{"formula": "La7Zr12CrAg14Sb16", "sg": "I4mm", "xc": "ML-r2SCAN", "states at Fermi level with spin-orbit coupling [per eV per atom]": 0.365}
{"formula": "Ca3Mg", "sg": "Cmcm, #63", "xc": "ML-r2SCAN", "states at Fermi level with spin-orbit coupling [per eV per atom]": 1.02}
{"formula": "Ag8InGe2", "sg": "Immm, #71", "xc": "ML-r2SCAN", "states at Fermi level with spin-orbit coupling [per eV per atom]": 0.288}
{"formula": "FePtAs", "sg": "F-43m", "xc": "ML-r2SCAN", "states at Fermi level with spin-orbit coupling [per eV per atom]": 0.465}
{"formula": "CrPtAl", "sg": "P63/mmc, #194", "xc": "ML-r2SCAN", "states at Fermi level with spin-orbit coupling [per eV per atom]": 0.344}
{"formula": "Ba3SbS6", "sg": "P21/m", "xc": "ML-r2SCAN+rVV10", "states at Fermi level with spin-orbit coupling [per eV per atom]": 0.153}
{"formula": "Mg8Zr9Ga4Pt3", "sg": "R-3m, #166", "xc": "ML-r2SCAN", "states at Fermi level with spin-orbit coupling [per eV per atom]": 0.478}
{"formula": "Y3Au4Ge4", "sg": "Immm", "xc": "ML-r2SCAN", "states at Fermi level with spin-orbit coupling [per eV per atom]": 0.212}